Estimated by a model fitted to DFT

With ML-HSE06, we obtain for an extra C atom between lattice sites and the Pd_Si substitutional defect side by side in silicon a pair binding energy at total charge 0 of 1.6 eV. Calculations on an interstitial K atom directly beside the Fe-on-Al substitution in wurtzite AlN (P63mc) with ML-predicted HSE06 yield a pair binding energy (Fe_Al(-1) + K_i(+1) → Fe_Al–K_i(0)) of 1.03 eV. Calculations on S on the Si site next to Ti on the Si site in 4H-SiC (P63mc) with ML-HSE06 yield a binding energy (positive if they attract) (S_Si(+2) + Ti_Si(0) → S_Si–Ti_Si(+2)) of 0.17 eV. With estimated HSE06, we obtain for Be on Al's site next to interstitial Cr in α-Al2O3 a charge-neutral pair binding energy of 5.29 eV. Calculations on the Sc_W-Ta_W complex in bulk 2H-WSe2 with estimated HSE06 yield a binding energy (positive if they attract) (Sc_W(-2) + Ta_W(-1) → Sc_W–Ta_W(-3)) of -0.93 eV. Calculations on a Sb_Sn substitution paired with an oxygen interstitial in rutile SnO2 with ML-estimated HSE06 yield a defect-pair binding energy for Sb_Sn(+1) + O_i(-2) → Sb_Sn–O_i(-1) of 0.99 eV. With ML-estimated HSE06 hybrid DFT, we obtain for interstitial vanadium next to an indium-site vacancy in bixbyite In2O3 a complex binding energy (neutral pair from neutral constituents, energy cost of separating the pair) of 5.83 eV. Calculations on Ba occupying one Si site paired with one O atom in place of a host Ge atom at nearest-neighbour distance in SiGe, ordered as zinc blende (the real alloy is random) with ML-HSE06 yield a binding energy evaluated at the conduction band's bottom of 2.46 eV. Calculations on a vacancy on the O sublattice with a single Mn interstitial as its nearest neighbour in monoclinic HfO2 (P21/c) with surrogate HSE06 yield a Fermi-level-dependent binding energy at the host's own trapped hole's level of -1.87 eV. Calculations on S replacing a N atom next to an extra, interstitial C atom in wurtzite GaN (P63mc) with ML-predicted HSE06 yield a defect-pair binding energy for S_N(+1) + C_i(0) → S_N–C_i(+1) of -0.14 eV. With surrogate HSE06, we obtain for the As vacancy with Nb occupying one B site as its nearest neighbour in zinc-blende BAs a fixed-charge binding energy (q = 0) of 3.09 eV. With estimated HSE06, we obtain for N on O's site next to Sc on Si's site in α-quartz SiO2 a reaction energy gain for N_O(-1) + Sc_Si(-1) → N_O–Sc_Si(-2) of -1.61 eV. With ML-predicted HSE06, we obtain for Cu at an interstitial site directly beside one H atom in an interstitial position in rutile GeO2 a neutral binding energy of 0.74 eV. With ML-estimated HSE06, we obtain for Cu at a site normally held by Hf paired with substitutional Ag on the Zr site at nearest-neighbour distance in HfZrO4 (Pc) (an ordered alloy) a binding energy associated with Ag_Zr(0) + Cu_Hf(0) → Ag_Zr–Cu_Hf(0) of 1.05 eV. Calculations on the H interstitial adjacent to the Fe interstitial in β-Si3N4 (P63/m) with ML-estimated HSE06 yield an energy gain upon Fe_i(+1) + H_i(+1) → Fe_i–H_i(+2) of -0.57 eV. With surrogate HSE06, we obtain for a Li_Ga substitution paired with a Si_Sb substitution in zinc-blende GaSb a reaction energy gain for Li_Ga(-2) + Si_Sb(-1) → Li_Ga–Si_Sb(-3) of -0.62 eV.